Machine-learning estimates, not calculations

According to ML-estimated r²SCAN+rVV10, LaNi2(111) [Fd-3m] covered by In(101) [I4/mmm] has a W_sep of 2.4 J/m^2. At the ML-estimated r²SCAN+rVV10 level, Cs(110) [Im-3m] covered by IrO2(110) [P4_2/mnm] shows a W_sep of 1.6 J/m^2. According to ML-estimated r²SCAN+rVV10, Sr2NI(0001) [R-3m] covered by TbVO4(100) [I4_1/amd] has a W_sep of 0.2 J/m^2. At the ML-estimated r²SCAN+rVV10 level, Pnma PtSi(101) on I41/amd Sn(101) shows a W_sep of 1.9 J/m^2. At the ML-estimated r²SCAN+rVV10 level, NbP(101) [I4_1md] covered by Nb2Se3(10-1) [P2_1/m] shows a W_sep of 0.9 J/m^2. At the ML-estimated r²SCAN+rVV10 level, Pm-3m PrHg(100) on P63/mmc SrCuAs(10-10) (remark: this method failed a lab check: work of separation) shows a W_sep of 1.6 J/m^2. At the ML-estimated r²SCAN+rVV10 level, TiAl(001) [P4/mmm] covered by IrO2(110) [P4_2/mnm] shows a W_sep of 6.1 J/m^2. According to ML-estimated r²SCAN+rVV10, FeSi(100) [P2_13] covered by Li3Sb(100) [Fm-3m] has a W_sep of 1.9 J/m^2. At the ML-estimated r²SCAN+rVV10 level, V3Si(100) [Pm-3n] covered by ZrB12(100) [Fm-3m] shows a W_sep of 4.4 J/m^2. According to ML-estimated r²SCAN+rVV10, P-6m2 WN(10-10) on P63/mmc PdTe(10-10) has a W_sep of 0.6 J/m^2. At the ML-estimated r²SCAN+rVV10 level, BaZnOS(010) [Cmcm] covered by MgPd(111) [Pm-3m] (remark: this method failed a lab check: work of separation) shows a W_sep of 1 J/m^2. According to ML-estimated r²SCAN+rVV10, Cmcm Zr3AlN(001) on Fddd Ag2SO4(001) (remark: this method failed a lab check: work of separation) has a W_sep of 2.5 J/m^2. According to ML-estimated r²SCAN+rVV10, Fd-3m YNi2(100) on Ia-3 Sc2O3(100) (remark: this method failed a lab check: work of separation) has a W_sep of 2.5 J/m^2. At the ML-estimated r²SCAN+rVV10 level, Na2Te(111) [Fm-3m] covered by ZrNi3(10-10) [P6_3/mmc] (remark: this method failed a lab check: work of separation) shows a W_sep of 1.1 J/m^2. According to ML-estimated r²SCAN+rVV10, MgSiN2(010) [Pna2_1] covered by SrO(100) [Fm-3m] has a W_sep of 2.1 J/m^2. According to ML-estimated r²SCAN+rVV10, NaCl(110) [Fm-3m] covered by NiB(111) [Cmcm] (remark: this method failed a lab check: work of separation) has a W_sep of 0.4 J/m^2.